Surrogate-model predictions

3C-SiC [F-43m], Hf_i migration, +2 charge state by ML-predicted r²SCAN → migration barrier 2.05 eV
Si, In_Si-Zn_Si by ML-HSE06 (remark: shallow levels aren't counted) → trap level Et − Ev (−1/0) 0.51 eV
corundum (Al2O3), Ti_Al-Cu_i by estimated HSE06 (remark: shallow levels aren't counted) → trap level Et − Ev (−2/0) 7.6 eV
monoclinic ZrO2 [P21/c], Co_i migration, +3 charge state by ML-predicted r²SCAN → migration barrier 3.45 eV
monoclinic Ga2O3, In_Ga-C_i by ML-HSE06 (remark: shallow levels aren't counted) → trap depth Ec − Et (+1/+2) 1.84 eV
zircon-type ZrSiO4 [I41/amd], C_i migration, +2 charge state by ML-estimated r²SCAN → migration barrier 1.59 eV
GaAs, Mn_Ga-V_As by ML-predicted HSE06 → binding energy of the complex ((Mn_Ga–V_As)⁺² formed from Mn_Ga⁺¹ + V_As⁺¹, positive means attraction) 0.83 eV
rhombohedral YOF [R-3m], Fe_i migration, neutral by ML-predicted HSE06 → migration barrier 1.68 eV
m-HfO2, Y_Hf-N_i by ML-predicted HSE06 → binding energy of the complex ((Y_Hf–N_i)⁰ formed from Y_Hf⁻¹ + N_i⁺¹, positive means attraction) 0.56 eV
rutile GeO2, Li_Ge-V_Ge by estimated HSE06 → binding energy of the complex (Fermi level in the middle of the gap, positive means attraction) 0.89 eV
rutile TiO2, Al_Ti-Ba_Ti by ML-estimated HSE06 → binding energy of the complex ((Al_Ti–Ba_Ti)⁻³ formed from Al_Ti⁻¹ + Ba_Ti⁻², positive means attraction) 0.15 eV
2H-WS2 [P63/mmc], Ga on W's site next to Ta on W's site by ML-estimated HSE06 → binding energy of the complex ((Ga_W–Ta_W)⁻³ formed from Ga_W⁻² + Ta_W⁻¹, positive means attraction) -0.98 eV